Estimated by a model fitted to DFT

Compound, Theory, Work of separation per unit area [J/m2]
Fm-3m Pd(100) on Pm-3m YbHg(110), estimated r2SCAN+rVV10, 3.51